Estimates, from a fitted model

For each compound: ML-estimated linear thermal expansion coefficient [10⁻⁶/K]; ML-estimated formation enthalpy [eV/atom]; ML-estimated highest phonon frequency ω_max [cm^-1]; ML-estimated bulk modulus K [gigapascals]
Mg0.94Cu0.06O is 11.5 -2.97 537 159
In3Ag3H4S8 is 12.7 -0.38 1538 28.0
MnS0.92W0.08O4 is 11.1 -1.86 1258 63
W18Te49 is 10.7 -0.06 234 29.1
Ce2MoC2 is 8.5 -0.45 726 126
CrSi2AgSe6 is 11.3 -0.54 521 40.7
Sr2CoS2Cl2 is 17.7 -2.04 370 46.5
Sr0.92Ca0.08Cu0.95Sb is 15.9 -0.74 195 54